Properties predicted by machine learning for possibly hypothetical materials (not calculations).

P63/mmc InGaO3(11-20) on P4/mmm TiAl(110)
functional: ML-r²SCAN+rVV10
remark: this method failed a lab check
work of separation: 2.99 J/m²

rhombohedral BaTiF6 (barium hexafluorotitanate) in R-3m
functional: ML-r2SCAN
hole effective mass: 3.18 m_e

monoclinic Sr5Al6O14 in P21/c
functional: ML-r2SCAN
predicted energy band gap: 4.46 eV

monoclinic Sr3MgIn2O8 in C2/m, missing In atom
functional: ML-r²SCAN with HSE06 band edges
remark: further charges may be stable
(+1/0) defect level above the top of the valence band: 0.91 eV

TiSi2 on InGaAs2(110)
functional: ML-r2SCAN
energy per unit interface area: 1.14 J/m²

Tl2C2O4 in P21/c, (010) surface
functional: ML-r2SCAN
VBM depth below vacuum: 5.55 eV

orthorhombic Ce11Ni4In9 in Cmmm
functional: ML-r2SCAN
formation energy: -0.51 eV per atom

amorphous Si38La32Ta30 oxynitride with 23% N
functional: ML-HSE06
remark: a learned potential made the glass
predicted band gap including tail states: 4.01 eV